Machine-learning estimates, not calculations

When the Cl_i-Sb_Si associate in 4H-carborundum is calculated with ML-predicted HSE06, the binding energy (positive if they attract) (Fermi level at the valence band's top) is -0.56 eV. When the Cu_i-Cr_i associate in baddeleyite-type hafnium dioxide is calculated with surrogate HSE06 (remark: shallow levels aren't counted), the transition level below conduction band (+3/+2) is 3.05 eV. We ran ML-estimated HSE06 on the Zn_Al-P_Al associate in alpha-aluminium oxide in R-3c, no. 167 and found that its binding energy (positive if they attract) (P_Al(0) + Zn_Al(-1) → P_Al–Zn_Al(-1)) is 0.21 eV. We ran ML-estimated HSE06 on the N_i-H_i associate in m-zirconium oxide (remark: shallow levels aren't counted) and found that its transition level above valence band (+2/0) is 2.13 eV.